* 1L-Bi2Se3/Pb(110) interface: ML-r2SCAN+rVV10 with HSE06 band edges (remark: this method failed a lab check) ΦBn -0.84 eV
* 1L-GeSe/Co(10-10) interface: ML-r2SCAN+rVV10 with HSE06 band edges (remark: this method failed a lab check) ΦBn 0.82 eV
* monolayer HfS2 on Co(10-10): ML-r2SCAN+rVV10 with HSE06 band edges (remark: this method failed a lab check) ΦBn 0.37 eV
* monolayer ZrNCl on Rh(111): ML-r2SCAN+rVV10 with HSE06 band edges (remark: this method failed a lab check) ΦBn 0.25 eV
* 1L-SnO/Y(10-10) interface: ML-r2SCAN+rVV10 with HSE06 band edges (remark: this method failed a lab check) ΦBn 1.75 eV
* 1L-MoSSe (S side down)/NbS2 interface: ML-r2SCAN+rVV10 with HSE06 band edges (remark: this method failed a lab check) ΦBn 1.55 eV
* monolayer SnO on As(0001): ML-r2SCAN+rVV10 with HSE06 band edges (remark: this method failed a lab check) ΦBn 2.04 eV
* 1L-SnSe2/Sb(0001) interface: ML-r2SCAN+rVV10 with HSE06 band edges (remark: this method failed a lab check) ΦBn 0.13 eV
* 1L-MoSSe (S side down)/Sc(0001) interface: ML-r2SCAN+rVV10 with HSE06 band edges (remark: this method failed a lab check) ΦBn 0.64 eV
* 1L-PtS2/Os(0001) interface: ML-r2SCAN+rVV10 with HSE06 band edges (remark: this method failed a lab check) ΦBn 1.26 eV
* 1L-MoSi2N4/Hf(0001) interface: ML-r2SCAN+rVV10 with HSE06 band edges (remark: this method failed a lab check) ΦBn 0.14 eV
* 1L-α-In2Se3 (octahedral In down)/TiC(100) interface: ML-r2SCAN+rVV10 with HSE06 band edges (remark: this method failed a lab check) ΦBn -0.37 eV
* 1L-WSe2/CoSi2(110) interface: ML-r2SCAN+rVV10 with HSE06 band edges (remark: this method failed a lab check) ΦBn 0.86 eV
* 1L-MoSi2N4/Rh(100) interface: ML-r2SCAN+rVV10 with HSE06 band edges (remark: this method failed a lab check) ΦBn 0.40 eV
* 1L-PdSe2/VSe2 interface: ML-r2SCAN+rVV10 with HSE06 band edges (remark: this method failed a lab check) ΦBn 1.44 eV
* 1L-Bi2Te3/Hf(0001) interface: ML-r2SCAN+rVV10 with HSE06 band edges (remark: this method failed a lab check) ΦBn -0.67 eV